Estimates, from a fitted model

# ML-estimated band gap [electronvolts]; ML-estimated formation energy [eV/atom]; ML-estimated high-frequency permittivity
Rb6Sm3Sb2P3, 0.84 -0.86 6.5
RbCdInSe3, 2.23 -0.94 5.0
LiAlSi14, 0.97 -0.04 13
KBaAsS4, 2.93 -1.21 4.3
Na4.85Li0.15H7S4O18, 7.18 -1.63 2.2
Zn0.45Co0.55O, 2.73 -1.49 4.6
CsTi0.33Cr1.67O6, 2.03 -2.02 3.7
K3PtI7Cl12, 1.53 -0.83 4.1